ML estimates for possibly hypothetical materials (not simulated directly)

β-Al0.75In0.5Ga0.75O3/β-Ga2O3 heterostructure, strained to β-Al0.25Ga1.75O3 (010)
functional: an ML model of a dielectric-dependent hybrid + SOC
remark: this method failed a lab check
conduction band lineup (β-Ga2O3 measured from β-Al0.75In0.5Ga0.75O3): 0.07 eV

β-Al1.5Ga0.5O3/β-Al0.75Ga1.25O3 on β-Al0.5In0.5GaO3(−201)
functional: an ML model of a dielectric-dependent hybrid + SOC
remark: this method failed a lab check
conduction band lineup (β-Al0.75Ga1.25O3 measured from β-Al1.5Ga0.5O3): -0.59 eV